Estimates, from a fitted model

# ML-estimated nanoindentation hardness [GPa]; ML-estimated thermal conductivity λ [W/(m K)]; ML-estimated melting point [K]
B₀.₂₀₂Al₀.₈₀₈Co₀.₄₉₅Ni₀.₄₉₅ 9.0 27 1567
TiSi₇ 9.1 21 1285
cubic FeIrMnSi (No. 225) 8.5 6.4 1704
Ti₂Ge 10.7 19 2191
Zn₁₃Gd 3.60 35 1069
Cs₃Tb₄Dy₃S₁₂ 2.75 1.1 1851
Li₂Zn(NO₃)₄ 0.93 1.5 534
Mn3.24Ge0.76 6.0 8 1334
SrLi₂Cd₂Si₂ 3.22 2.9 1095
Sn₃P₄ 2.91 5.1 885
Ru0.9W0.1S1.9 15.5 12 1777
cubic EuAu₆ (No. 221) 1.83 57 1349
TbW₂ 6.9 19 2492